Calculated results with some random noise added

approximate HSE06 predicts that the -1 state of the Sb_As-V_As pair in zinc-blende AlAs has a kinetic barrier to long-range diffusion (in all three dimensions) of 2.42 eV.
approximate HSE06 predicts that interstitial H beside a Ca atom occupying a Zr site in baddeleyite (ZrO2) has a complex binding energy for total charge -3 of 0.13 eV.
approximate HSE06 predicts that a complex of the N_i defect and a single Nb atom replacing Hf at nearest-neighbour separation in monoclinic HfO2 in P21/c (remark: Nb_Hf–N_i can rearrange into a lower defect) has a +2/0 level, VBM-referenced of 1.92 eV.
approximate HSE06 gives a single Si atom replacing Ga and the Cd-on-Ga substitution on neighbouring sites in wurtzite GaN in P63mc a binding energy (positive if they attract) (Cd_Ga(-1) + Si_Ga(+1) → Cd_Ga–Si_Ga(0)) of 0.42 eV.
approximate HSE06 predicts that substitutional Hf on the Y site and substitutional Hf on the Y site on neighbouring sites in bixbyite Y2O3 has a stabilization energy of the pair in Hf_Y(0) + Hf_Y(+1) → Hf_Y–Hf_Y(+1) of 0.19 eV.
approximate r2SCAN predicts that O on interstitial sites, q = 0 in Ge (diamond-cubic) (remark: At the highest saddle the closed shell isn't the lowest electronic state) has a rate-limiting migration barrier (in all three dimensions) of 1.78 eV.
approximate r2SCAN predicts that interstitial Au atoms carrying total charge -1 in SiC in P63mc (4H) has a migration barrier (within the (0 0 1) plane) of 1.47 eV.
approximate HSE06 predicts that the S_Si-Ni_i pair in diamond cubic Si has a binding energy in the neutral charge state of 1.06 eV.